Approximate values from a learned model (not first-principles results):

Calculations on Hg0.375Cd0.125Mg0.5Te/Zn0.25Mg0.75Te on CdTe(001) with ML-HSE06+SOC (remark: this method failed a lab check) yield a valence band lineup (first layer measured from the second layer) of 0.33 eV.
With ML-HSE06+SOC, we obtain for the interface of Al<sub>0.1875</sub>Ga<sub>0.8125</sub>As<sub>0.0625</sub>Sb<sub>0.9375</sub> with InAs<sub>1−x</sub>Sb<sub>x</sub> (x = 0.1875) on InAs<sub>0.9375</sub>Sb<sub>0.0625</sub>(001) (remark: this method failed a lab check) a valence band lineup (first layer measured from the second layer) of 0.28 eV.
Calculations on AlP0.25Sb0.75/Zn0.1875Mg0.8125S on InP(001) with ML-HSE06+SOC (remark: this method failed a lab check) yield a valence band lineup (first layer measured from the second layer) of 2.33 eV.
With ML-HSE06+SOC, we obtain for the interface of Al<sub>x</sub>Ga<sub>1−x</sub>As (x = 0.4375) with Al<sub>0.25</sub>Ga<sub>0.75</sub>As<sub>0.5625</sub>Sb<sub>0.4375</sub> on GaAs(110) (remark: this method failed a lab check) a valence band lineup (first layer measured from the second layer) of -0.76 eV.